Estimated by a model fitted to DFT

monoclinic HfO2 [P21/c, no. 14], Hf_i-Sn_Hf associate by surrogate DFT-HSE06 -> complex binding energy (energy released on pairing) for Sn_Hf⁻² + Hf_i⁻¹ ⇌ (Sn_Hf–Hf_i)⁻³ 0.87 eV
low quartz (SiO2), F_i-Be_i associate by ML-estimated DFT-HSE06 -> complex binding energy (energy released on pairing) for Be_i⁰ + F_i⁻¹ ⇌ (Be_i–F_i)⁻¹ 0.5 eV
ordered Hf0.5Zr0.5O2 [Pc, no. 7], Sc_Zr-Sc_Hf associate, ordered alloy structure by ML-predicted DFT-HSE06 (remark: shallow levels aren't counted) -> (0/+1) level relative to the valence band maximum 0.52 eV
3C-SiC [F-43m], Ga on C's site next to interstitial K by ML-DFT-HSE06 -> complex binding energy (energy released on pairing) for EF at midgap 0.83 eV
wurtzite AlN [P63mc, no. 186], v_Al-As_Al associate by estimated DFT-HSE06 (remark: shallow levels aren't counted) -> (−3/−1) level relative to the valence band maximum 4.64 eV
alpha-Al2O3 [R-3c], Ba on Al's site next to Hf on Al's site by ML-estimated DFT-HSE06 (remark: shallow levels aren't counted) -> (−2/−1) level relative to the valence band maximum 7.65 eV
diamond cubic Si [Fd-3m], F on Si's site next to interstitial Co by estimated DFT-HSE06 (remark: shallow levels aren't counted) -> acceptor ionization energy (−1/0) 1.13 eV
monoclinic ZrO2 [P21/c, no. 14], oxygen-vacancy-assisted migration of oxygen-site selenium, +2 charge state by ML-DFT-r2SCAN -> migration barrier 2.49 eV